YScS2F2 (P21/m) was studied in ML-r²SCAN, where its static dielectric constant κ equals 16.2.
Within ML-r²SCAN, Y6SiGe3S17 (C2/m) is found to have an E_form of -1.55 eV atom⁻¹.
Within ML-r²SCAN+rVV10, melt-quenched amorphous Hf0.82Al0.11Sn0.07O1.32N0.42 (remark: a learned potential made the glass) is found to have an E of 158 GPa.
melt-quenched amorphous Ta2O5–Y2O3 (61 mol% Ta2O5, 39 mol% Y2O3) was studied in ML-r²SCAN+rVV10 (remark: a learned potential made the glass), where its density (d) equals 7.12 g cm⁻³.
the PbTiO3–Ba0.5Pb0.5Sn0.25Ti0.75O3 heterointerface (substrate: NaTa0.75Nb0.25O3(001)) was studied in an ML model of a dielectric-dependent hybrid + spin-orbit coupling (remark: this method failed a lab check), where its CBM of Ba0.5Pb0.5Sn0.25Ti0.75O3 relative to PbTiO3 equals -0.07 eV.
Within ML-r²SCAN+U and HSE06, NdNiB5O10 (P21/c) is found to have a static dielectric constant κ of 8.4.
Within ML-r²SCAN with HSE06 band edges, the molybdenum self-interstitial (Mo_i) in GeNb2MoS6 (P6322) (remark: further charges may be stable) is found to have a trap level Et − Ev (+/0) of 0.74 eV.
Within ML-r²SCAN+rVV10, the Ga (010)/TaB (101) interface (remark: this method failed a lab check) is found to have a separation work of 2.94 J m⁻².
Within ML-r²SCAN, the Co3La/a-HfO2 interface (remark: a learned potential made the glass) is found to have a W_sep (unrelaxed) of 2.52 J m⁻².
Amm2 BaTiO3(100) on C2/c Rb2PaF7(001), fit 2 was studied in ML-r²SCAN+rVV10 with HSE06 band edges, where its VBM of BaTiO3 relative to Rb2PaF7 equals 2.66 eV.
Within ML-r²SCAN, melt-quenched amorphous Fe34W17B28P21 (at.%) (remark: a learned potential made the glass) is found to have a density (d) of 8.91 g cm⁻³.
the ScPd2In7 (112) surface (I4/mmm) was studied in ML-r²SCAN, where its work function φ equals 4.13 eV.
Dy2Zn(SO4)2(TeO3)2 (P-1) was studied in ML-r²SCAN (remark: without LO-TO splitting), where its highest-frequency Γ mode without LO–TO splitting equals 1175 1/cm.
La2Sc4Si2SnS15 (P63mc) was studied in ML-HSE, where its estimated energy gap equals 1.90 eV.
Within ML-r²SCAN+rVV10, TeH6C2SCl6 (P3m1) is found to have a conduction-band effective mass of 1.08 m0.
SrAl2S4 (strontium thioaluminate) (I422) was studied in ML-HSE, where its estimated energy gap equals 4.78 eV.